Learned estimates of DFT results.

With ML-DFT (PBEsol), we obtain for Be1 Co2 Re1 Ti2 in No. 123 a bulk modulus of 207 GPa.
With ML-r2SCAN+rVV10, we obtain for Sr2Ca6In3H4Cl23 in R3 a shear modulus of 8.5 GPa.
Calculations on Ga4 In2 O9 in No. 165 with ML-HSE06 hybrid DFT yield an energy of formation of -1.81 eV per atom.
With ML-r2SCAN meta-GGA, we obtain for Ga3 Mg12 Zn1 in No. 123 an estimated band gap of 0.00 eV.
Calculations on Bi on Ga's site in CaLaGa3S7 in P21 with ML-r2SCAN with HSE06 band edges (remark: further charges may be stable) yield a transition level above valence band (0/-1) of 2.64 eV.
Calculations on As1 In2 Pt3 in No. 2 with ML-r2SCAN meta-GGA yield an energy of formation of -0.49 eV per atom.
With ML-vdW-DF-cx, we obtain for Zr4N3 in P2/m an estimated band gap of 0.00 eV.
Calculations on monolayer GaS on a Mo(100) electrode with ML-r2SCAN+rVV10 with HSE06 band edges (remark: this method failed a lab check) yield an electron barrier of 1.46 eV.
With ML-r2SCAN+rVV10, we obtain for the (0001) surface plane of Cr1 Fe1 O2 in No. 166 a surface energy of 1.66 J/m².
Calculations on amorphous La49Si47Ti4 oxynitride with 40% N with an ML model of a learned potential yield a density of 4.88 g/cm³.
With ML-r2SCAN meta-GGA, we obtain for the point defect V_Se⁰ in Cu1 Ga3 P2 Se2 in No. 115 (under selenium-rich conditions) a defect formation energy of 2.91 eV.
Calculations on the point defect Ni_Zn in Li2 S8 Ti1 Zn5 in No. 81 with ML-HSE06 hybrid DFT (remark: further charges may be stable) yield a transition level above valence band (0/-1) of 2.01 eV.
Calculations on K1 O14 W4 Yb1 in No. 157 with ML-r2SCAN meta-GGA yield a mean lattice thermal conductivity with one isotope of each element at 300 K by the Boltzmann equation in r2SCAN of 1.64 W/(m K).
Calculations on Al1 F9 In2 in No. 150 with ML-HSE06 with spin-orbit coupling where it matters, averaged at 300 K, over all directions yield a mean hole mass in HSE06 of 6.2 mₑ.
Calculations on the ZnSe0.375Te0.625/ZnSe0.5Te0.5 heterojunction grown on AlAs(001) with ML-HSE06+SOC (remark: this method failed a lab check) yield an electron barrier from the first layer into the second of -0.04 eV.
Calculations on the (110) surface plane of Cs9 In1 O5 Y1 in No. 2 with ML-DFT (PBEsol) yield a surface energy of 0.09 J/m².
With ML-r2SCAN meta-GGA, we obtain for the (111) surface plane of Rh4 Te1 Zr1 in No. 216 a surface energy of 1.37 J/m².
With ML-r2SCAN meta-GGA, we obtain for tin dissolved at low concentration in Mo (molybdenum) a heat of solution from its element of 0.58 eV.
With ML-r2SCAN with HSE06 band edges, we obtain for the point defect Cu_Ti in Hg1 O11 Ti5 in No. 14 (in the growth limit that most favours this defect) (remark: further charges may be stable) a formation energy with Fermi level in mid gap of 1.01 eV.
Calculations on Be4 N4 Th1 in No. 140 with ML-r2SCAN meta-GGA yield a mean electron mass of 0.70 electron masses.
Calculations on the AlGaN2(000-1)–RhTe interface with ML-r2SCAN with HSE06 band edges (remark: this method failed a lab check) yield an electron barrier of 2.76 eV.
Calculations on Ge14In47Se22Te17 glass with ML-r2SCAN meta-GGA (remark: a learned potential made the glass) yield a static dielectric constant of 27.5.
With ML-HSE06+SOC, we obtain for the InAs0.8125P0.1875/AlAs heterojunction grown on GaSb(001) (remark: this method failed a lab check) an electron barrier from the first layer into the second of 0.72 eV.
With ML-r2SCAN meta-GGA, we obtain for Ag2NbV2S6 in P-1 an electronic permittivity of 13.3.